Neural-network predictions for real and hypothetical materials (not first-principles results)

* MgIn2SnAs4 (space group I-42m), Si_As: an ML model of the study of a defect (r2SCAN+rVV10, against HSE06's band edges) (remark: further charges may be stable) E_f(defect) at EF = (EV + EC)/2 for the most favorable chemical potentials 1.70 eV